Estimated by a model fitted to DFT

monoclinic zirconia in P2_1/c, carbon-phosphorus pair (C_{i}–P_{Zr}) | surrogate DFT-HSE06 | binding energy (positive if they attract) (P_Zr(+1) + C_i(+2) → P_Zr–C_i(+3)) 2.29 eV